Machine-learning estimates, not calculations

With ML-predicted r2SCAN+rVV10, we obtain for Bi2Al4O9(001) with a LiF(100) overlayer an interfacial work of separation of 0.26 J/m².
Calculations on SrHBr(001) with a LuS(100) overlayer with ML-predicted r2SCAN+rVV10 (remark: this method failed a lab check: work of separation) yield an interfacial work of separation of 0.32 J/m².
With ML-predicted r2SCAN+rVV10, we obtain for Pm-3n Cr3Si(100) on Imm2 Cu2SnTe3(010) an interfacial work of separation of 1.96 J/m².
Calculations on RuIn3(101) with an YAg(110) overlayer with ML-predicted r2SCAN+rVV10 (remark: this method failed a lab check: work of separation) yield an interfacial work of separation of 2.28 J/m².